AgCdF10IrNa4 [P3]
functional: ML-r²SCAN
hole effective mass mh*: 22.6 m_0

PtAu2O5 [Imma], (001) surface
functional: ML-r²SCAN
vacuum work function: 6.72 eV

monoclinic Bi2Se3O10(11-1)/cubic KCl(100) stack
functional: ML-r2SCAN+rVV10
remark: this method failed a lab check
W_sep: 0.31 J/m2

stack of two MnNbS4 monolayers
functional: ML-r2SCAN+rVV10
remark: this method failed a lab check
work of separation W_sep: 0.343 J/m2